Compound & Functional & Remark & Unrelaxed W_ad [J/m2] \\
\hline
Sb3Ta deposited on a-HfO2 & ML-DFT-r2SCAN & a learned potential made the glass & 0.34 \\
La3Y on amorphous SiO2 & ML-DFT-r2SCAN & a learned potential made the glass & 3.16 \\
MgSb deposited on a-ZrO2, with 7 O/nm² at the interface & ML-DFT-r2SCAN & a learned potential made the glass & 3.48 \\
Ir3Mo on amorphous HfO2 with 4.5 O/nm² between them & ML-DFT-r2SCAN & a learned potential made the glass & 2.70 \\
Hf3Pd deposited on a-HfO2 & ML-DFT-r2SCAN & a learned potential made the glass & 3.70 \\
BiSi deposited on a-Al2O3 & ML-DFT-r2SCAN & a learned potential made the glass & 0.38 \\
Rh deposited on a-ZrO2, with 4.5 O/nm² at the interface & ML-DFT-r2SCAN & a learned potential made the glass & 2.07 \\
crystalline MoMg deposited on a-SiO2 & ML-DFT-r2SCAN & a learned potential made the glass & 1.78 \\
Zr3Ag deposited on a-Al2O3 & ML-DFT-r2SCAN & a learned potential made the glass & 2.52 \\
Pt3Cd deposited on a-ZrO2 & ML-DFT-r2SCAN & a learned potential made the glass & 1.31 \\
CaTa on amorphous ZrO2 & ML-DFT-r2SCAN & a learned potential made the glass & 3.24 \\
Cd deposited on a-HfO2 & ML-DFT-r2SCAN & a learned potential made the glass & 0.47 \\
crystalline RuTa on amorphous Al2O3 with 4.5 O/nm² between them & ML-DFT-r2SCAN & a learned potential made the glass & 2.47 \\
crystalline Ta3Ni on amorphous HfSiO4 & ML-DFT-r2SCAN & a learned potential made the glass & 2.53 \\
crystalline Sr3WN4 deposited on a-Al2O3 & ML-DFT-r2SCAN & a learned potential made the glass & 2.14 \\
MoTl deposited on a-HfO2 & ML-DFT-r2SCAN & a learned potential made the glass & 0.54 \\
Tc deposited on a-ZrO2 & ML-DFT-r2SCAN & a learned potential made the glass & 2.80 \\
Re3La deposited on a-ZrO2 & ML-DFT-r2SCAN & a learned potential made the glass & 3.02 \\
Mo3Tl deposited on a-SiO2 & ML-DFT-r2SCAN & a learned potential made the glass & 0.32 \\
largely disordered Y3Ru deposited on a-Al2O3, with 2 O/nm² at the interface & ML-DFT-r2SCAN & a learned potential made the glass & 4.02 \\
NiNb deposited on a-SiO2 & ML-DFT-r2SCAN & a learned potential made the glass & 1.41 \\
Co3Ti deposited on a-Al2O3, with 4.5 O/nm² at the interface & ML-DFT-r2SCAN & a learned potential made the glass & 2.75 \\
crystalline MoV deposited on a-SiO2 & ML-DFT-r2SCAN & a learned potential made the glass & 2.11 \\
Hf3In on amorphous HfO2 & ML-DFT-r2SCAN & a learned potential made the glass & 2.98 \\